Machine-learning estimates for materials that may not exist (not first-principles results):

Calculations on amorphous Zr31Al27Hf24La18 oxide with ML-r2SCAN+rVV10 (remark: a learned potential made the glass) yield a ΔE_f of -3.61 eV atom⁻¹.